# Predictions of a model fitted to DFT for known or invented materials

[ML-r²SCAN] K2Na4AgBiO8 (C2/m), (100)-oriented surface, from the bulk band edges: IP = 3.6 eV
[ML-r²SCAN] PdGe15O32 (P1), (31-1)-oriented surface: surface formation energy = 1.4 J m⁻²
[ML-HSE06 with spin–orbit coupling] In0.25Ga0.75As0.1875Sb0.8125/Al0.25In0.75As heterojunction, (001) orientation, at the in-plane lattice constant of Al0.0625Ga0.9375Sb (remark: this method failed a lab check): valence-band edge of In0.25Ga0.75As0.1875Sb0.8125 above that of In0.75Al0.25As = 0.6 eV
[ML-r2SCAN+rVV10 with HSE06 band edges] tetragonal CuInSe2(110)/scheelite HfGeO4(112) heterostructure: valence-band edge of CuInSe2 above that of HfGeO4 = 2.9 eV
[ML-r2SCAN+rVV10] LaRhIn2Bi (P4/mmm): shear modulus G = 29 GPa
[ML-r2SCAN+rVV10] K2NaP9S15 (P-62c) (remark: without LO-TO splitting): highest optical phonon frequency at Γ = 591 cm⁻¹
[ML-r2SCAN+U] CaIr3V9O16 (Cm): E_form = -2.1 eV atom⁻¹
[ML-HSE06 with spin–orbit coupling] Al0.5625Ga0.4375As0.1875P0.8125/AlP heterojunction, (001) orientation, at the in-plane lattice constant of GaSb (remark: this method failed a lab check): valence-band edge of Al0.5625Ga0.4375As0.1875P0.8125 above that of AlP = 0.3 eV
[ML-r²SCAN] Sr2Mn2N3 (C2/m), V_N^{0} center, under nitrogen-rich conditions: defect formation enthalpy ΔHf = 2.0 eV
[ML-r²SCAN] AgAl (P4/mmm), (112)-oriented surface: workfunction = 4.3 eV
[ML-r²SCAN] Mn2IrPt8 (P4/mmm): predicted VBM–CBM gap = 0.0 eV
[ML-r²SCAN] PdZn2AgAu (P6322): plasma frequency = 7.0 eV
[ML-r2SCAN+rVV10] melt-quenched amorphous Al0.94Ca0.06Ox (remark: a learned potential made the glass): energy of formation ΔEf = -3.2 eV atom⁻¹
[ML-r²SCAN] AgYI4 (P2/c), (100) surface: IP = 6.5 eV
[an ML model of a learned potential] melt-quenched amorphous S0.58Ge0.34Si0.08: dens. = 2.9 g/cm³
[ML-HSE] LuNbO4 (C2/c), (11-1)-oriented surface, from the bulk band edges: IP = 6.7 eV